Within ML-r2SCAN, a dilute Ru solute in Co [P63/mmc] is found to have a solution energy relative to the elemental solute of 0.67 eV.
Within ML-r2SCAN, the cadmium aluminum molybdenum oxide Cd₂AlMoO₆ [Fm-3m] is found to have a modulus of rigidity of 97 GPa.
the La-Sr-In compound LaSrIn₄ [P6/mmm] was studied in ML-r2SCAN, where its predicted band-gap energy equals 0.00 eV.
Within ML-r2SCAN+rVV10 with HSE06 band edges, a Sb dopant on a Te site in cadmium telluride CdTe [F-43m] (in the growth that favours it most) (remark: further charges may be stable) is found to have a formation energy (E_F = E_g/2) of 0.61 eV.
the 4H-SiC(0001)–NiSb₂ interface was studied in ML-r2SCAN, where its areal energy density of the interface equals 1.56 J m-2.
Within ML-HSE06 with spin-orbit coupling where it matters, averaged at 300 K, over all directions, the mercury rhodium selenide HgRh₂Se₄ [I-4] is found to have a ⟨m_h*⟩ (HSE06) of 1.11 m_e.
the PdBi₂–single-layer MoS₂ interface was studied in ML-r2SCAN+rVV10 with HSE06 band edges (remark: this method failed a lab check), where its electron barrier height equals 0.24 eV.
An isolated Ga impurity in bcc Mo was studied in ML-r2SCAN, where its solution energy relative to the elemental solute equals -0.22 eV.
V₄C₂ON [P2/m] was studied in ML-r2SCAN, where its predicted band-gap energy equals 0.00 eV.
Y4PdAg3 [P4/mmm] was studied in ML-r2SCAN, where its predicted band-gap energy equals 0.00 eV.
Within ML-r2SCAN, the holmium zinc oxide Ho₂ZnO₄ [Pnma] is found to have a high-frequency relative permittivity of 3.75.
the junction between ZnS₁₋ₓSeₓ (x = 0.75) and AlAs, pseudomorphic on GaAs(110) was studied in ML-HSE06+SOC (remark: this method failed a lab check), where its electron barrier from the first layer into the second layer equals 0.21 eV.
Within ML-r2SCAN, amorphous SiO₂/HfO₂ with a mixed-oxide dipole layer (75% Ga, 25% Tl) (remark: a learned potential made the glass; this method failed a lab check; the HfO2 is largely crystalline) is found to have a V_th shift of -0.350 V.
Within ML-r2SCAN+rVV10 with HSE06 band edges, NaCl(001) (rock salt structure) covered by Na(110) is found to have an electron barrier height of 1.28 eV.
Within ML-r2SCAN+rVV10 with HSE06 band edges, Fm-3m NaH(100) on an I4/mmm Bi₂O₂Se(103) substrate is found to have a hole barrier from the film into the substrate of -0.77 eV.
The (110) surface of Ta3Cu13Ni2Pd2 [Im-3m] was studied in ML-r2SCAN, where its specific surface energy equals 2.03 J m-2.
Within ML-r2SCAN, WSb₂O₆ [P1] is found to have a CBM effective mass of 1.35 m_e.
A (12-32) slab of lithium bismuth sulfide Li₃BiS₃ [R-3] was studied in ML-r2SCAN, where its specific surface energy equals 0.37 J m-2.
Be3Ge [I4/mmm] was studied in ML-r2SCAN, quasi-harmonic to first order, where its average linear CTE at 300 K (r2SCAN) equals 18.8 ×10⁻⁶ K⁻¹.
Within ML-r2SCAN, a (112)-oriented ordered Rb₁.₅K₀.₅LiFeF₆ surface [P4/nmm] is found to have an ionization potential of 6.05 eV.
PdCu3 on Ge(111) was studied in ML-r2SCAN with HSE06 band edges (remark: this method failed a lab check), where its electron barrier height equals 0.64 eV.
The (120) surface of La7YSi8N16F8 [Pca21] was studied in ML-r2SCAN, where its specific surface energy equals 1.39 J m-2.
P63/mmc Cr2AlC(0001) on C2/c LuNbO4(22-1) was studied in ML-r2SCAN+rVV10 (remark: this method failed a lab check), where its ideal work of separation equals 2.24 J m-2.
amorphous Zr89Mg11 oxynitride with 49% N was studied in ML-r2SCAN+rVV10 (remark: a learned potential made the glass), where its volumetric mass density equals 5.38 g cm⁻³.